# Properties predicted by machine learning for possibly hypothetical materials (not first-principles results)

We ran ML-r2SCAN+U on Ag$_2$La$_2$Mo$_3$O$_{11}$ in C2 and found that its hole effective mass m$_h$* is 3.06 m_e. When C$_4$H$_6$CdO$_6$ in P$\bar{1}$ is calculated with ML-r2SCAN+rVV10, the hole effective mass m$_h$* is 5.3 m_e. We ran ML-DFT-r2SCAN on C$_6$H$_{13}$N$_3$O$_9$S$_2$ in C2/c and found that its hole effective mass m$_h$* is 15.1 m_e. We ran ML-DFT-r2SCAN on LiSnAsS4 in Imma and found that its hole effective mass m$_h$* is 0.78 m_e. When CsIn$_4$Na$_3$Te$_8$ in Cc is calculated with ML-r2SCAN+rVV10, the hole effective mass m$_h$* is 1.06 m_e. When Al$_2$La$_2$Se$_5$Te$_2$Y in P$\bar{1}$ is calculated with ML-r2SCAN+rVV10, the hole effective mass m$_h$* is 2.75 m_e. We ran ML-r2SCAN+rVV10 on Cs$_2$LiLaBr$_6$ (CLLB) in R3 and found that its hole effective mass m$_h$* is 4.8 m_e. We ran ML-r2SCAN+rVV10 on AlO$_6$SnTa in P312 and found that its hole effective mass m$_h$* is 2.34 m_e. When Cl$_6$Cs$_2$HgPt in I4/mmm is calculated with ML-r2SCAN+rVV10, the hole effective mass m$_h$* is 1.05 m_e. When Al2S2IH in Cm is calculated with ML-r2SCAN+rVV10, the hole effective mass m$_h$* is 1.39 m_e. When ZrIBr2 in C2 is calculated with ML-r2SCAN+rVV10, the hole effective mass m$_h$* is 1.80 m_e. We ran ML-r2SCAN+U on LiMnNNaO$_7$V in P2$_1$ and found that its hole effective mass m$_h$* is 18.8 m_e. We ran ML-r2SCAN+U on CaNi$_2$O$_6$Te in R3 and found that its hole effective mass m$_h$* is 11.2 m_e. We ran ML-r2SCAN+rVV10 on Na2Se5 in P-43m and found that its hole effective mass m$_h$* is 1.79 m_e. When AsFe$_3$O$_6$ in R3 is calculated with ML-r2SCAN+U, the hole effective mass m$_h$* is 2.38 m_e. When Sr2CaF8 in Cm is calculated with ML-DFT-r2SCAN, the hole effective mass m$_h$* is 7.2 m_e. We ran ML-DFT-r2SCAN on CeO$_4$Th in I4$_1$/amd and found that its hole effective mass m$_h$* is 1.57 m_e. We ran ML-DFT-r2SCAN on AsIrTe in P2$_1$/c and found that its hole effective mass m$_h$* is 0.33 m_e. We ran ML-r2SCAN+rVV10 on ClH$_6$LiN$_2$ in Pm and found that its hole effective mass m$_h$* is 3.8 m_e. We ran ML-DFT-r2SCAN on AlMoNbO$_7$ in P$\bar{1}$ and found that its hole effective mass m$_h$* is 7.6 m_e. We ran ML-r2SCAN+rVV10 on C10H14N8O2 in P-1 and found that its hole effective mass m$_h$* is 7.1 m_e. When Ag$_2$GeOTe$_2$ in Cmc2$_1$ is calculated with ML-r2SCAN+rVV10, the hole effective mass m$_h$* is 0.66 m_e. We ran ML-DFT-r2SCAN on Sc2Ga3N5 in Cmc21 and found that its hole effective mass m$_h$* is 1.55 m_e. We ran ML-r2SCAN+rVV10 on Ge$_2$S$_6$Te in P2$_1$/c and found that its hole effective mass m$_h$* is 1.77 m_e. We ran ML-DFT-r2SCAN on F$_3$Ge$_2$HIn$_4$O$_9$ in Pc and found that its hole effective mass m$_h$* is 6.4 m_e. When C$_{12}$H$_{11}$SN$_4$O$_2$Pd in C2/m is calculated with ML-r2SCAN+rVV10, the hole effective mass m$_h$* is 8.9 m_e. We ran ML-DFT-r2SCAN on Li$_5$O$_4$Tl in P4/nnc and found that its hole effective mass m$_h$* is 2.50 m_e. We ran ML-DFT-r2SCAN on AgF$_{14}$Os$_2$Pb in Pm and found that its hole effective mass m$_h$* is 14.5 m_e. We ran ML-DFT-r2SCAN on O$_8$SrTe$_2$Tl$_2$ in I4mm and found that its hole effective mass m$_h$* is 1.95 m_e. We ran ML-r2SCAN+U+rVV10 on Br$_8$K$_6$Sn in Fm$\bar{3}$m and found that its hole effective mass m$_h$* is 6.7 m_e. When Dy$_2$H$_4$I$_2$O$_9$Sr$_5$ in P$\bar{1}$ is calculated with ML-DFT-r2SCAN, the hole effective mass m$_h$* is 2.65 m_e. We ran ML-DFT-r2SCAN on B$_4$Ga$_3$InO$_{12}$ in R32 and found that its hole effective mass m$_h$* is 6.1 m_e.